Estimates from a network trained on simulations for real and hypothetical materials

CrPt4RuTh3W2 (P1) was studied in ML-r2SCAN, where its plasma energy ħω_p equals 2.23 eV. Within ML-r2SCAN, As4PdTe8Ti8 (R-3m) is found to have a plasma energy ħω_p of 2.39 eV. AgCa2Sn (P4/mmm) was studied in ML-r2SCAN, where its plasma energy ħω_p equals 4.69 eV. Within ML-r2SCAN, Co3CuFe15Ni6 (P-43m) is found to have a plasma energy ħω_p of 5.49 eV. TaW6Ti5 (Immm) was studied in ML-r2SCAN, where its plasma energy ħω_p equals 5.10 eV. Within ML-r2SCAN, B4Co14Ni3Si4Y2 (I4mm) is found to have a plasma energy ħω_p of 2.04 eV. Within ML-r2SCAN+rVV10, Ba8NiAu2 (C2/m) is found to have a plasma energy ħω_p of 1.62 eV. Within ML-r2SCAN, Hf2NPt (P4/mbm) is found to have a plasma energy ħω_p of 4.43 eV. Within ML-r2SCAN, PbNb2As2 (I4/mmm) is found to have a plasma energy ħω_p of 3.90 eV. Sr6Zn4Ge2Rh (Cmcm) was studied in ML-r2SCAN, where its plasma energy ħω_p equals 2.04 eV. Bi2Ta3Te6 (P63/mmc) was studied in ML-r2SCAN, where its plasma energy ħω_p equals 1.99 eV. Ag3Pt (P63/mmc) was studied in ML-r2SCAN, where its plasma energy ħω_p equals 6.63 eV. Within ML-r2SCAN, Ga2MgPt4 (C2/m) is found to have a plasma energy ħω_p of 5.62 eV. CrCu2Fe3 (R-3m) was studied in ML-r2SCAN, where its plasma energy ħω_p equals 3.88 eV. Within ML-r2SCAN, Cu3Ga8La3 (Immm) is found to have a plasma energy ħω_p of 2.95 eV. Within ML-r2SCAN, CoGe4Ir2Mn3V (C2/m) is found to have a plasma energy ħω_p of 2.56 eV.